crystal; space group; system; theory; activation energy for migration [eV]
YBiO3; No. 33; V_O migration, ion charge: -2, path: the easiest; ML-HSE06 on a learned potential's paths; 0.5
GaYO3; No. 167; interstitial Y diffusion, ion charge: 3, path: the easiest; ML-r2SCAN on a learned potential's paths; 1.1
Ac2ZnGeO6; No. 146; V_Zn migration, ion charge: 2, path: the easiest; ML-HSE06 on a learned potential's paths; 2.2
zinc-blende CdO; -; V_Cd migration, ion charge: 2, path: the easiest; ML-HSE06 on a learned potential's paths; 0.8
MgGeO3; Cc; Mg migration by the vacancy mechanism, charge: 2, path: the easiest; ML-r2SCAN on a learned potential's paths; 1.3
WAlBiO6; No. 159; interstitial Bi diffusion, ion charge: 2, path: the easiest; ML-r2SCAN on a learned potential's paths; 0.9
ZnBa2N; No. 129; V_N migration, path: the easiest; ML-r2SCAN on a learned potential's paths; 1.2
Y; No. 166; V_Y migration, path: the easiest; ML-r2SCAN+rVV10 on a learned potential's paths; 0.6